Estimates, from a fitted model

For each compound: ML-estimated melting point [K]; ML-estimated formation energy [eV/atom]
C₂V | 2381 -0.15
S₆SnTe₂ | 716 -0.16
GdIr (Pm-3m) | 1989 -0.70
rubidium strontium fluoride | 1373 -3.67
Ca₁₇Ce₂ | 973 -0.05
NaIn2Se3Br | 935 -0.93
CaNa₄O₃ (P2₁) | 1410 -1.90
BaLi₂ | 573 -0.05
K₀.₄₂Cs₀.₅₈Br | 888 -2.07
Rb2LaCl5 | 950 -2.53
O9Sb3Y | 1739 -2.09
Rb0.64K0.16Hg1.6SeS | 934 -0.60
Cd₂I₇Sm | 747 -1.03
YPd | 1695 -0.86
O₈Tc₂Zn | 824 -1.46
ClHo₂₁K₆Se₃₄ | 1757 -2.05
C₂Ni₅ | 1335 0.06
B₅Sb₂ | 1599 0.07
Ge₃La₅N₉ | 1743 -1.16
Be₃Hf (R3̄m) | 2016 -0.26
I₄O₂Si₆ | 855 -0.68
BNa₃Se₃ | 792 -0.94
CrEr₂Se₄ | 1680 -1.64
K₀.₃₉Cs₀.₆₁Cl | 890 -2.28